Machine-learning estimates for materials that may not exist (not calculations):

When ZnNb4S8 (zinc niobium sulfide) [F-43m] is calculated with ML-DFT-HSE06, the estimated band gap is 0.13 eV. When N4 S1 W1 Zn4 [I-4] is calculated with ML-DD-RSH-CAM with spin-orbit coupling, the estimated band gap is 3.53 eV. We ran ML-DFT-HSE06 on CuCaPu2O8 (copper calcium plutonium oxide) [Cmmm] and found that its estimated band gap is 1.65 eV. We ran ML-G0W0 with spin-orbit coupling on Al15 Ge16 O48 Sb1 [P312] and found that its estimated band gap is 4.75 eV. When Al2Si2O7 [P21/c] is calculated with ML-PBE0, the estimated band gap is 7.98 eV. We ran ML-DFT-HSE06 on Li3VS4 (lithium vanadium sulfide) [I-42m] and found that its estimated band gap is 2.65 eV. When Cd3 Cl8 Ge1 [R-3m] is calculated with ML-DFT-HSE06, the estimated band gap is 3.82 eV. When S1 Sb1 Sc1 [Pnma] is calculated with ML-DFT-HSE06, the estimated band gap is 0.00 eV. When MgZn2Cr3O8 (magnesium zinc chromium oxide) [R-3m] is calculated with ML-DFT-HSE06, the estimated band gap is 0.00 eV. When Y12Zn2Ag3Ru intermetallic [P63mc] is calculated with ML-DFT-HSE06, the estimated band gap is 0.00 eV. We ran ML-DFT-HSE06 on B2 Nb2 O12 Os1 Rb3 [Pmm2] and found that its estimated band gap is 1.97 eV. We ran ML-DD-r2SCANH with spin-orbit coupling on Nd2HfO5 (neodymium hafnium oxide) [Pnma] (remark: 4f levels left out) and found that its estimated band gap is 6.38 eV. When PbCu3 [P-421m] is calculated with ML-HSE06+D3, the estimated band gap is 0.00 eV. We ran ML-DFT-HSE06 on K2PmPu2S6 (potassium promethium plutonium sulfide) [C2/m] (remark: 4f levels left out) and found that its estimated band gap is 0.28 eV. When Cr7 Ni1 O48 Ta12 [P1] is calculated with ML-DFT-HSE06, the estimated band gap is 1.58 eV. We ran ML-DFT-HSE06 on Ba7 Mg7 Na14 Sb4 Sr11 Te26 [P-1] and found that its estimated band gap is 1.96 eV. When Ba3MoN4 (barium molybdenum nitride) [Pbca] is calculated with ML-DFT-HSE06, the estimated band gap is 2.93 eV. When Hg1 K1 Sn1 Te4 Tl1 [I222] is calculated with ML-DFT-HSE06, the estimated band gap is 1.24 eV. We ran ML-DFT-HSE06 on H7 N1 O2 Pr3 [P212121] (remark: 4f levels left out) and found that its estimated band gap is 3.12 eV. We ran ML-evGW0 on C1 N3 Na1 Pu1 [P1] and found that its estimated band gap is 1.75 eV. When CaAg2GeS4 [I-42m] is calculated with ML-DFT-HSE06, the estimated band gap is 1.98 eV. We ran ML-DFT-HSE06 on PdAu3Zn6 intermetallic [R3] and found that its estimated band gap is 0.00 eV. When Ge2 Se3 Tl1 [P-31m] is calculated with ML-DFT-HSE06, the estimated band gap is 0.41 eV. When LiPu2Br6 [P-31m] is calculated with ML-DFT-HSE06, the estimated band gap is 0.00 eV.